{"formula": "monoclinic Ba3CaMg16Te20", "sg": "P2", "xc": "ML-GW (G₀W₀@r2SCAN)", "estimated electronic band gap [eV]": 3.3}